Crystal  Symmetry  System  Method  Remark  Result
BePd contact to 6H-SiC (000-1)  -  -  ML-r²SCAN with HSE06 band edges  this method failed a lab check  Ec − EF at the interface 1.05 eV
film of monoclinic NbSe3 (001) on cubic PbTe (100)  -  -  ML-r²SCAN+rVV10 with HSE06 band edges  this method failed a lab check  Ec − EF at the interface 0.28 eV
MoSn3O6  R3  neutral V_Sn center, Sn-rich  ML-r2SCAN meta-GGA  -  formation energy 1.97 eV
KP  P2_12_12_1  -  ML-HSE06 hybrid DFT  -  ε_inf 5.40